Surrogate-model predictions for materials that may not exist (not simulated directly):

When InAs0.0625P0.9375/CdS0.9375Te0.0625 on InAs(001) is calculated with ML-HSE06 with spin–orbit coupling (remark: this method failed a lab check), the electron barrier from InAs$_{0.0625}$P$_{0.9375}$ into CdS$_{0.9375}$Te$_{0.0625}$ is -0.01 eV.

We ran ML-HSE06 with spin–orbit coupling on GaSb/In0.8125Al0.1875As0.875P0.125 on ZnTe(001) (remark: this method failed a lab check) and found that its electron barrier from GaSb into In$_{0.8125}$Al$_{0.1875}$As$_{0.875}$P$_{0.125}$ is -0.64 eV.

When an Al$_{0.0625}$Ga$_{0.9375}$As/GaAs$_{0.125}$P$_{0.875}$ heterostructure, pseudomorphic on Al$_{0.0625}$Ga$_{0.9375}$As(001) is calculated with ML-HSE06 with spin–orbit coupling (remark: this method failed a lab check), the electron barrier from Al$_{0.0625}$Ga$_{0.9375}$As into GaAs$_{0.125}$P$_{0.875}$ is 0.05 eV.

We ran ML-HSE06 with spin–orbit coupling on an In$_{0.3125}$Ga$_{0.6875}$As$_{0.0625}$Sb$_{0.9375}$/Al$_{0.375}$Ga$_{0.625}$Sb heterostructure, pseudomorphic on GaSb(001) (remark: this method failed a lab check) and found that its electron barrier from In$_{0.3125}$Ga$_{0.6875}$As$_{0.0625}$Sb$_{0.9375}$ into Al$_{0.375}$Ga$_{0.625}$Sb is 0.51 eV.

When an InP/Al$_{0.875}$Ga$_{0.125}$As$_{0.6875}$P$_{0.3125}$ heterostructure, pseudomorphic on AlAs(001) is calculated with ML-HSE06 with spin–orbit coupling (remark: this method failed a lab check), the electron barrier from InP into Al$_{0.875}$Ga$_{0.125}$As$_{0.6875}$P$_{0.3125}$ is 0.22 eV.

When a GaN/In$_{0.3125}$Al$_{0.6875}$N heterostructure, pseudomorphic on ZnO(0001) is calculated with ML-HSE06 with spin–orbit coupling (remark: this method failed a lab check), the electron barrier from GaN into In$_{0.3125}$Al$_{0.6875}$N is -0.10 eV.

We ran ML-HSE06 with spin–orbit coupling on a ZnTe/In$_{0.3125}$Al$_{0.25}$Ga$_{0.4375}$Sb heterostructure, pseudomorphic on In$_{0.125}$Al$_{0.875}$Sb(001) (remark: this method failed a lab check) and found that its electron barrier from ZnTe into In$_{0.3125}$Al$_{0.25}$Ga$_{0.4375}$Sb is -0.49 eV.

We ran ML-HSE06 with spin–orbit coupling on an Al$_{0.625}$Ga$_{0.375}$As/Hg$_{0.1875}$Zn$_{0.8125}$Se heterostructure, pseudomorphic on Si(001) (remark: this method failed a lab check) and found that its electron barrier from Al$_{0.625}$Ga$_{0.375}$As into Hg$_{0.1875}$Zn$_{0.8125}$Se is -0.46 eV.

When an Al$_{0.3125}$Ga$_{0.6875}$As$_{0.625}$P$_{0.375}$/Hg$_{0.875}$Mg$_{0.125}$S heterostructure, pseudomorphic on GaAs(001) is calculated with ML-HSE06 with spin–orbit coupling (remark: this method failed a lab check), the electron barrier from Al$_{0.3125}$Ga$_{0.6875}$As$_{0.625}$P$_{0.375}$ into Hg$_{0.875}$Mg$_{0.125}$S is -1.44 eV.

When Cd0.3125Mg0.6875S0.5625Te0.4375/Zn0.5Mg0.5Te on InP(001) is calculated with ML-HSE06 with spin–orbit coupling (remark: this method failed a lab check), the electron barrier from Cd$_{0.3125}$Mg$_{0.6875}$S$_{0.5625}$Te$_{0.4375}$ into Zn$_{0.5}$Mg$_{0.5}$Te is 0.60 eV.

When In0.0625Ga0.9375As0.8125P0.1875/AlAs0.25P0.75 on GaSb(001) is calculated with ML-HSE06 with spin–orbit coupling (remark: this method failed a lab check), the electron barrier from In$_{0.0625}$Ga$_{0.9375}$As$_{0.8125}$P$_{0.1875}$ into AlAs$_{0.25}$P$_{0.75}$ is 0.25 eV.

When In0.5Al0.3125Ga0.1875Sb/Al0.125Ga0.875Sb on Zn0.0625Cd0.9375Te(110) is calculated with ML-HSE06 with spin–orbit coupling (remark: this method failed a lab check), the electron barrier from In$_{0.5}$Al$_{0.3125}$Ga$_{0.1875}$Sb into Al$_{0.125}$Ga$_{0.875}$Sb is -0.27 eV.

We ran ML-HSE06 with spin–orbit coupling on an In$_{0.75}$Al$_{0.25}$As$_{0.8125}$P$_{0.1875}$/In$_{0.0625}$Al$_{0.25}$Ga$_{0.6875}$As$_{0.4375}$Sb$_{0.5625}$ heterostructure, pseudomorphic on InP(110) (remark: this method failed a lab check) and found that its electron barrier from In$_{0.75}$Al$_{0.25}$As$_{0.8125}$P$_{0.1875}$ into In$_{0.0625}$Al$_{0.25}$Ga$_{0.6875}$As$_{0.4375}$Sb$_{0.5625}$ is 0.44 eV.

We ran ML-HSE06 with spin–orbit coupling on an In$_{0.3125}$Ga$_{0.6875}$As$_{0.3125}$Sb$_{0.6875}$/AlSb heterostructure, pseudomorphic on AlAs$_{0.25}$Sb$_{0.75}$(001) (remark: this method failed a lab check) and found that its electron barrier from In$_{0.3125}$Ga$_{0.6875}$As$_{0.3125}$Sb$_{0.6875}$ into AlSb is 0.71 eV.

When Al0.9375Ga0.0625N/In0.125Ga0.875N on InN(10−10) is calculated with ML-HSE06 with spin–orbit coupling (remark: this method failed a lab check), the electron barrier from Al$_{0.9375}$Ga$_{0.0625}$N into In$_{0.125}$Ga$_{0.875}$N is -1.05 eV.

When an InP/Al$_{0.4375}$Ga$_{0.5625}$As heterostructure, pseudomorphic on In$_{0.375}$Ga$_{0.625}$As(001) is calculated with ML-HSE06 with spin–orbit coupling (remark: this method failed a lab check), the electron barrier from InP into Al$_{0.4375}$Ga$_{0.5625}$As is 0.40 eV.